Surrogate-model predictions

crystal  space group  system  method  remark  result
wurtzite AlN  -  missing N atom beside the N vacancy  ML-HSE06  shallow levels aren't counted  ε(-1/-2) − E_V 5.06 eV
HfSiO4  I41/amd  P occupying one Si site and Sn occupying one Hf site on neighbouring sites  ML-predicted HSE06  -  binding energy (positive if they attract) (P_Si(-3) + Sn_Hf(-2) → P_Si–Sn_Hf(-5)) -0.8 eV
InP  F-43m  N migration by the interstitial mechanism, zinc-blende, charge -3  estimated HSE06  -  hopping barrier for long-range diffusion 1.63 eV
4H-SiC  P63mc  F on C's site next to interstitial Cr  ML-predicted HSE06  shallow levels aren't counted  +2/+1 level, VBM-referenced 1.36 eV
ZnS  -  Mo interstitial in charge state 0, zinc-blende  ML-estimated r2SCAN  -  migration barrier 1.07 eV
monoclinic HfO2  P21/c  S-on-O substitution immediately neighbouring C substituting for Hf  ML-HSE06  shallow levels aren't counted  +4/+2 thermodynamic level (from VBM) 2.07 eV
ZrSiO4  I41/amd  complex of Ag in place of one Si atom and a Mo atom occupying a Si site  surrogate HSE06  -  pair binding energy at total charge -1 1.99 eV
monoclinic ZrO2  -  La-on-Zr substitution adjacent to the K-on-Zr substitution  surrogate HSE06  -  complex binding energy, K_Zr(+1) + La_Zr(-1) → K_Zr–La_Zr(0) 0.6 eV
Si2N2O  Cmc21  In on Si's site next to interstitial O  surrogate HSE06  shallow levels aren't counted  ε(+1/0) referenced to the valence band edge 0.47 eV
cubic BN  -  substitutional Zr on the B sublattice paired with a Be atom at an interstitial site  ML-predicted HSE06  -  defect-pair binding energy for Zr_B(-1) + Be_i(0) → Zr_B–Be_i(-1) 1.89 eV
alpha-quartz SiO2  P3221  nearest-neighbor pair of substitutional Ca on the Si sublattice and C at a Si site  ML-estimated HSE06  -  binding energy (positive if they attract) (between neutral defects) 1.72 eV
α-Al2O3  -  Ag on Al's site next to C on O's site  ML-estimated HSE06  -  fixed-charge binding energy (q = -2) 0.67 eV
silicon  -  Ge at a Si site paired with a K interstitial  ML-estimated HSE06  -  binding energy for all-neutral constituents 0.05 eV
β-Ga2O3  -  C_O-Te_O pair  surrogate HSE06  -  fixed-charge binding energy for C_O(+2) + Te_O(0) → C_O–Te_O(+2) 0.92 eV
wurtzite GaN  -  Se on interstitial sites in the 0 charge state  estimated r2SCAN  -  migration barrier 1.22 eV
wurtzite ZnO  -  Be on Zn's site next to Te on O's site  ML-HSE06  shallow levels aren't counted  transition level above valence band (+1/0) 0.7 eV
Ge  Fd-3m  Br_Ge–V_Ge pair carrying total charge +2, diamond-cubic  estimated r2SCAN  -  energy barrier for diffusion (excluding formation) 1.6 eV
GeO2  -  +2 state of S_O–V_O pair, rutile  ML-r2SCAN  -  diffusion barrier 2.52 eV
bixbyite In2O3  -  complex formed by a vanadium interstitial and a Si atom occupying an In lattice site  ML-estimated HSE06  -  pairing energy (Fermi energy at the conduction band edge, energy released on pairing) 0.58 eV
2H-MoS2  P63/mmc  single Y atom replacing Mo and one Ti atom in place of a host Mo atom on neighbouring sites  ML-predicted HSE06  -  pair binding energy at total charge -1 0.39 eV
bixbyite Y2O3  -  Zn atom occupying an Y site beside Fe in place of one Y atom  ML-HSE06  shallow levels aren't counted  transition level above valence band (0/-1) 1.48 eV
CuAu-type InGaAs2  -  F_As-P_In complex, an ordered alloy  estimated HSE06  -  charge-conserving binding energy for F_As(0) + P_In(0) → F_As–P_In(0) 1.39 eV
zinc-blende CdTe  -  N atom at an interstitial site beside Sb on the Cd site  ML-HSE06  -  equilibrium binding energy at the conduction band's bottom 0.68 eV
Hf0.5Zr0.5O2 in hafnia's polar orthorhombic form, with Hf and Zr in alternate (001) planes  -  silicon at an oxygen site beside copper on the zirconium site  ML-estimated HSE06  -  binding energy associated with Cu_Zr(-3) + Si_O(-2) → Cu_Zr–Si_O(-5) 0.03 eV